ML-r²SCAN predicts that a neutral K vacancy in K2ZnSi2O6 (C2221) (K-rich) has a defect formation energy of 5.07 eV.

ML-r2SCAN+rVV10 predicts that a neutral S vacancy in GeSeS (P-3m1) (S-rich) has a defect formation energy of 1.41 eV.

ML-r²SCAN gives a neutral missing Tl atom in O₂TlIn₂ (P4/mbm, #127) (Tl-rich) a defect formation energy of 0.78 eV.

ML-r²SCAN gives a neutral missing Sc atom in YMgSc₂Se₄ (P4/mmm, #123) (Sc-rich) a defect formation energy of -0.01 eV.

ML-HSE gives a neutral missing O atom in ScGa(BO₃)₂ (R-3, #148) (O-rich) a defect formation energy of 6.36 eV.

ML-r²SCAN predicts that a neutral missing O atom in CeTh₇O₁₆ (Fm-3m, #225) (O-rich) has a defect formation energy of 4.63 eV.

ML-r²SCAN predicts that a neutral missing Al atom in TiPd₄Al₅ (P4/mmm, #123) (Al-rich) has a defect formation energy of 1.43 eV.

ML-r²SCAN predicts that a neutral missing B atom in NdCo₂B₂ (I4/mmm, #139) (B-rich) has a defect formation energy of 2.65 eV.

ML-r²SCAN gives a neutral missing Ti atom in Cu₃TiO₂(PO₄)₂ (P2₁/m, #11) (Ti-rich) a defect formation energy of 13.75 eV.

ML-r²SCAN predicts that a neutral missing N atom in CaZr₄N₆ (Cmcm, #63) (N-rich) has a defect formation energy of 2.44 eV.

ML-r²SCAN predicts that a neutral missing La atom in La₂SiF (P6₃/mmc, #194) (La-rich) has a defect formation energy of 2.11 eV.

ML-r²SCAN gives a neutral missing Ba atom in Ba₃NiO₄ (R-3, #148) (Ba-rich) a defect formation energy of 6.13 eV.

ML-r2SCAN+U predicts that a neutral O vacancy in Mg30CdMnO32 (P4/mmm) (O-rich) has a defect formation energy of 5.79 eV.

ML-r2SCAN+U gives a neutral missing Cr atom in CrCoMoO₇ (P-1, #2) (Cr-rich) a defect formation energy of 9.24 eV.

ML-r²SCAN gives a neutral missing Te atom in Ca₄Sb₂Te (I-42d, #122) (Te-rich) a defect formation energy of 4.45 eV.

ML-r²SCAN gives a neutral missing O atom in Cs₂Ti₂O₅ (C2/m, #12) (O-rich) a defect formation energy of 5.82 eV.

ML-r²SCAN gives a neutral missing Zr atom in Cr₂ZrSbO₈ (Cmmm, #65) (Zr-rich) a defect formation energy of 12.50 eV.

ML-r²SCAN predicts that a neutral missing N atom in CuPdVN₆ (P4₂nm, #102) (N-rich) has a defect formation energy of -0.09 eV.

ML-r²SCAN gives a neutral missing In atom in Mg₃Ti₂In₂CoPd₃ (P4/mbm, #127) (In-rich) a defect formation energy of 1.85 eV.

ML-r²SCAN predicts that a neutral missing B atom in Sc₂Cu₅B₄ (Pbam, #55) (B-rich) has a defect formation energy of 1.40 eV.

ML-r²SCAN predicts that a neutral missing Ni atom in NiZnSn (F-43m, #216) (Ni-rich) has a defect formation energy of 0.73 eV.

ML-r2SCAN+rVV10 predicts that a neutral missing Zn atom in ZnGeAc₂ (I-42d, #122) (Zn-rich) has a defect formation energy of 0.75 eV.

ML-r²SCAN predicts that a neutral O vacancy in PO2 (C2/m) (O-rich) has a defect formation energy of 3.23 eV.

ML-r²SCAN gives a neutral N vacancy in ZnBeGe2N4 (I-4) (N-rich) a defect formation energy of 3.14 eV.